All results below come from a machine-learned surrogate that estimates what the named method would give; none is a calculation or measurement. Some random noise has been added.

Evaluating the relaxed work of separation for Mo (110) on Hf-terminated SrHfO₃ (101) with oxygen at 13.6 atoms per nm² where the two meet (remark: not checked against measurements) with surrogate r2SCAN meta-GGA gives 0.29 J/m^2.
The surrogate r2SCAN meta-GGA functional places the bulk-to-interface transfer energy (dopant energy at the best interface site minus that in the semiconductor) for bismuth on a host lattice site at the buried interface of W₅Si₃ (W5Si3 type)-covered Si (111) (remark: an idealized interface) at -0.77 eV.
[surrogate HSE06 hybrid DFT] The pair binding energy for neutral pair from neutral constituents (energy cost of separating the pair) for Ta on Ge's site next to vanadium on Ge's site in diamond-cubic Ge (Fd-3m) is 0.93 eV.
Within the surrogate r2SCAN meta-GGA approximation, the dopant segregation energy for the hydrogen interstitial at the interface that SiGe (110) forms with ScGe (CrB type) (remark: an idealized interface) takes the value -1.3 eV.
Method: surrogate r2SCAN meta-GGA; property: relaxed separation work (lower of the values for leaving the impurity on the film or on the substrate); structure: the Ir (001)-on-IrO₂ (101) interface carrying 1.3e15 sulfur atoms per square centimetre (remark: not checked against measurements); value: about 0.5 J/m^2.
Entry for Ir (111) in contact with baddeleyite-structured HfO₂ (111) across an interface containing boron at a coverage of 1/2 ML (remark: this method failed a lab check: a work of adhesion's change between two substrates): surrogate r²SCAN+rVV10 relaxed work of separation (cost per unit area of detaching the film, with the impurity on the more favourable face) = 2.2 J/m^2.
Based on surrogate HSE06 hybrid DFT, the pairing energy (positive = bound) for neutral defects for C on B's site next to interstitial O in BN (F-43m) is estimated at 3.9 eV.
[surrogate r2SCAN meta-GGA] The work of separation after relaxation for Sn (100)/HfN (001) with boron at a coverage of 0.92 ML between film and substrate (remark: not checked against measurements) is 1.2 J/m^2.
What does surrogate HSE06 hybrid DFT give for the attachment energy (one extra neutral interstitial joining a neutral cluster, positive if bound) of the Zr_i defect added to the dopant-decorated vacancy Ge4V in diamond cubic Si (Fd-3m)? 2.9 eV.
For reference, the surrogate HSE06 hybrid DFT interstitial trapping energy for the chlorine interstitial trapped by a dopant-vacancy complex of composition Ge2V in silicon (Si) (remark: all defects neutral) is about 3.89 eV.
Based on surrogate HSE06 hybrid DFT, the binding energy of the complex (energy released on pairing) for neutral pair from neutral constituents for Si on O's site next to interstitial Ti in cubic Y2O3 (Ia-3) is estimated at 3.7 eV.
We report the surrogate HSE06 hybrid DFT attachment energy (one extra neutral interstitial joining a neutral cluster, positive if bound) for carbon at an interstitial site added to the B4V cluster in diamond cubic Si (Fd-3m) as 2.26 eV.
The value we adopt for the surrogate HSE06 hybrid DFT pairing energy (energy cost of separating the pair) for neutral pair from neutral constituents of P on W's site next to interstitial N in 2H-WSe2 (P63/mmc) is about 1.1 eV.
System: AgMg (110) on MoB (112) with 5.2 carbon atoms per square nanometre between them (remark: this method has passed no lab check, and failed one on pairs that react); functional: surrogate r²SCAN+rVV10; relaxed separation work: 2.05 J/m^2.
Applied to the RhGe/SiGe (110) heterointerface hosting substitutional phosphorus on the Si site (remark: an idealized interface), surrogate r2SCAN meta-GGA gives the interface segregation energy (referenced to the dopant inside the semiconductor, negative if the best interface site attracts it) as about -1.4 eV.
We report the surrogate r2SCAN meta-GGA interface segregation energy (lowest-energy interface site minus semiconductor bulk site) for chromium at an interstitial site at the boundary between Ge (100) and a film of GdSi (remark: an idealized interface) as -3.69 eV.
In the case of B-terminated ZrB₂ (0001) covered first with an amount of carbon equivalent to 0.19 ML and then with RuAl (110) (remark: this method has passed no lab check, and failed one on pairs that react), the work of separation (relaxed separated slabs minus the joined interface, per unit area, with the impurity on its preferred side) from surrogate r²SCAN+rVV10 is 3.9 J/m^2.
The surrogate HSE06 hybrid DFT prediction for the binding energy (positive if they attract) (between neutral defects) of Mo on Si's site next to interstitial Na in HfSiO4 (I41/amd) is about 4.9 eV.
